# ML estimates for materials that may not exist (not simulated directly)

[ML-HSE06 + spin-orbit coupling] interface of Ga0.6875In0.3125As with In0.125Al0.625Ga0.25As0.5Sb0.5, strained to InP (001) (remark: this method failed a lab check): electron barrier from In0.3125Ga0.6875As into In0.125Al0.625Ga0.25As0.5Sb0.5 = 0.98 eV
[ML-HSE06 + spin-orbit coupling] interface of Si with Ge0.09375Si0.90625, strained to Ge (001) (remark: this method failed a lab check): electron barrier from Si into Si0.90625Ge0.09375 = 0.07 eV
[ML-HSE06 + spin-orbit coupling] interface of Ga0.4375Al0.5625Sb with In0.3125Al0.625Ga0.0625Sb, strained to GaSb (001) (remark: this method failed a lab check): electron barrier from Al0.5625Ga0.4375Sb into In0.3125Al0.625Ga0.0625Sb = 0.02 eV
[ML-HSE06 + spin-orbit coupling] interface of Ga0.3125In0.6875As with Al0.75In0.25As, strained to AlAs0.8125Sb0.1875 (001) (remark: this method failed a lab check): electron barrier from In0.6875Ga0.3125As into In0.25Al0.75As = 0.90 eV
[ML-HSE06 + spin-orbit coupling] interface of Al0.625Ga0.375As0.625P0.375 with Al0.5625Ga0.4375As0.5625P0.4375, strained to Al0.875Ga0.125As (001) (remark: this method failed a lab check): electron barrier from Al0.625Ga0.375As0.625P0.375 into Al0.5625Ga0.4375As0.5625P0.4375 = 0.00 eV
[ML-HSE06 + spin-orbit coupling] interface of ZnSe0.8125S0.1875 with GaSb0.375As0.625, strained to InAs (001) (remark: this method failed a lab check): electron barrier from ZnS0.1875Se0.8125 into GaAs0.625Sb0.375 = -0.22 eV
[ML-HSE06 + spin-orbit coupling] interface of In0.75Al0.1875Ga0.0625As0.75Sb0.25 with In0.25Ga0.75As0.5625Sb0.4375, strained to In0.25Al0.75Sb (001) (remark: this method failed a lab check): electron barrier from In0.75Al0.1875Ga0.0625As0.75Sb0.25 into In0.25Ga0.75As0.5625Sb0.4375 = 0.00 eV
[ML-HSE06 + spin-orbit coupling] interface of MgS0.5Se0.4375Te0.0625 with ZnTe0.75S0.25, strained to In0.4375Al0.5625As0.5P0.5 (001) (remark: this method failed a lab check): electron barrier from MgS0.5Se0.4375Te0.0625 into ZnS0.25Te0.75 = -0.05 eV
[ML-HSE06 + spin-orbit coupling] interface of In0.8125Al0.1875As0.75Sb0.25 with In0.5625Al0.4375As0.5625Sb0.4375, strained to GaP (001) (remark: this method failed a lab check): electron barrier from In0.8125Al0.1875As0.75Sb0.25 into In0.5625Al0.4375As0.5625Sb0.4375 = 0.26 eV
[ML-HSE06 + spin-orbit coupling] Al0.6875Ga0.3125Sb/In0.3125Ga0.6875Sb on InAs(001) (remark: this method failed a lab check): electron barrier from Al0.6875Ga0.3125Sb into In0.3125Ga0.6875Sb = -0.53 eV
[ML-HSE06 + spin-orbit coupling] interface of Hg0.5625Zn0.4375S0.6875Te0.3125 with Al0.3125In0.6875P, strained to AlAs (001) (remark: this method failed a lab check): electron barrier from Hg0.5625Zn0.4375S0.6875Te0.3125 into In0.6875Al0.3125P = 1.06 eV
[ML-HSE06 + spin-orbit coupling] interface of InAs with InP0.1875As0.8125, strained to GaAs0.625Sb0.375 (001) (remark: this method failed a lab check): electron barrier from InAs into InAs0.8125P0.1875 = 0.10 eV
[ML-HSE06 + spin-orbit coupling] interface of ZnTe0.8125S0.1875 with Zn0.125Cd0.5Mg0.375S0.9375Se0.0625, strained to InP (001) (remark: this method failed a lab check): electron barrier from ZnS0.1875Te0.8125 into Zn0.125Cd0.5Mg0.375S0.9375Se0.0625 = -0.66 eV
[ML-HSE06 + spin-orbit coupling] interface of Zn0.9375Hg0.0625Te with InAs, strained to MgSe0.5Te0.5 (001) (remark: this method failed a lab check): electron barrier from Hg0.0625Zn0.9375Te into InAs = -1.44 eV
[ML-HSE06 + spin-orbit coupling] interface of AlN with In0.125Al0.125Ga0.75N, strained to GaN (10−10) (remark: this method failed a lab check): electron barrier from AlN into In0.125Al0.125Ga0.75N = -1.36 eV
[ML-HSE06 + spin-orbit coupling] interface of Ga0.5625In0.4375As with In0.1875Ga0.8125As0.75Sb0.25, strained to GaAs0.125Sb0.875 (110) (remark: this method failed a lab check): electron barrier from In0.4375Ga0.5625As into In0.1875Ga0.8125As0.75Sb0.25 = 0.15 eV